ML-r2SCAN+rVV10 predicts that Al2PoSe4 (space group I4/m) has a hole mass (along c) of 1.2 m_e. ML-r2SCAN gives tetragonal La<sub>2</sub>Sb<sub>4</sub>Au<sub>2</sub>Ni (space group I4/mmm) a resistivity times mean free path of 19 ×10⁻¹⁶ Ω m². ML-r2SCAN predicts that tetragonal CaPr<sub>2</sub>Sc<sub>2</sub>O<sub>7</sub> (space group P4<sub>2</sub>/mnm) has a longitudinal sound speed of 6.8 km/s. ML-r2SCAN predicts that hexagonal CsPb(SeO<sub>3</sub>)F (space group P-6m2) has a hole mass (in the ab plane) of 1.2 m_e. ML-r2SCAN predicts that orthorhombic Co<sub>4</sub>MgPt (space group Pmmm) has a least unscreened plasma energy over polarisations of 4.9 eV. ML-r2SCAN gives orthorhombic BaO<sub>2</sub>Zn<sub>10</sub> (space group Fmmm) a lowest plasma frequency of 3.4 eV. ML-r2SCAN predicts that orthorhombic Be<sub>2</sub>AlCd<sub>2</sub>GaAg<sub>2</sub>S<sub>8</sub> (space group C222<sub>1</sub>) has a total infrared intensity of 5463 km/mol. ML-r2SCAN gives tetragonal Ba<sub>3</sub>Lu<sub>2</sub>O<sub>6</sub> (space group I4/mmm) a mean longitudinal polar phonon of 48 meV. ML-r2SCAN+rVV10 shifted to the HSE06 gap predicts that RbCl (space group Pm-3m) has a refractive index at 589 nm of 1.7. ML-r2SCAN+U predicts that trigonal Ni<sub>15</sub>Hf<sub>4</sub>O<sub>24</sub> (space group P-3m1) has a largest atomic moment of 1.7 μB. ML-r2SCAN+U predicts that orthorhombic Cu<sub>4</sub>NiMn<sub>7</sub>O<sub>16</sub> (space group C222<sub>1</sub>) has a states at Fermi level of 0.13 per eV per atom. ML-r2SCAN shifted to the HSE06 gap with spin–orbit coupling gives monoclinic Zn<sub>12</sub>Li<sub>10</sub>O<sub>12</sub>Pb<sub>3</sub> (space group C2/c) a birefringence at 589 nm of 0.15. ML-r2SCAN+U gives NaFe16Os7O48 (space group Pmm2) a density of 6.6 g/cm³. ML-r2SCAN predicts that tetragonal PtAuZn<sub>2</sub> (space group P4/mmm) has a sunlight absorbed by an opaque piece of 26 %. ML-r2SCAN predicts that triclinic Sr<sub>3</sub>Ca<sub>3</sub>Mg<sub>3</sub>Mn<sub>3</sub>N<sub>8</sub> (space group P-1) has a volume of 16 Å³ per atom. ML-r2SCAN gives triclinic Al<sub>8</sub>Si<sub>2</sub>TeAs<sub>4</sub>S (space group P-1) a distance to the next conduction band of 0.1 eV.